At the ML-r²SCAN level, a dilute Ca solute in Ga [Im-3m] shows a heat of solution ΔH$_{sol}$ from the pure element of -0.90 eV.
According to ML-r²SCAN, a dilute Hf solute in gold (Au) has a heat of solution ΔH$_{sol}$ from the pure element of -1.80 eV.